At the ML model of a learned potential level, amorphous silicon-tellurium-selenium (17 at.% Si, 69 at.% Te and 14 at.% Se) shows a mass density (ρ) of 4.79 g/cm3. At the ML model of a learned potential level, amorphous Si₂₈.₇Mg₉O₅₄.₂N₈.₁ shows a mass density (ρ) of 2.49 g/cm3. According to an ML model of a learned potential, amorphous Si42Al29Ta29 oxynitride with 26% N has a mass density (ρ) of 4.39 g/cm3. At the ML model of a learned potential level, amorphous arsenic-antimony-tellurium (31 at.% As, 9 at.% Sb and 60 at.% Te) shows a mass density (ρ) of 5.62 g/cm3. According to an ML model of a learned potential, amorphous Si₃₀.₇Ti₄.₆O₅₃.₁N₁₁.₇ has a mass density (ρ) of 2.49 g/cm3. According to an ML model of a learned potential, amorphous Si43Y34Sc18Ti5 oxynitride with 36% N has a mass density (ρ) of 3.94 g/cm3. At the ML model of a learned potential level, amorphous silicon-antimony-selenium (6 at.% Si, 28 at.% Sb and 66 at.% Se) shows a mass density (ρ) of 4.78 g/cm3. At the ML model of a learned potential level, amorphous Ge20Ga18As10Se20Te32 shows a mass density (ρ) of 4.99 g/cm3. At the ML model of a learned potential level, amorphous gallium-germanium-arsenic-tellurium-sulfur (4 at.% Ga, 3 at.% Ge, 67 at.% As, 6 at.% Te and 20 at.% S) shows a mass density (ρ) of 4.26 g/cm3. According to an ML model of a learned potential, amorphous As23Al20Se57 has a mass density (ρ) of 4.03 g/cm3. At the ML model of a learned potential level, amorphous arsenic-selenium-sulfur (24 at.% As, 63 at.% Se and 13 at.% S) shows a mass density (ρ) of 3.93 g/cm3. According to an ML model of a learned potential, amorphous Sb26S74 has a mass density (ρ) of 3.44 g/cm3.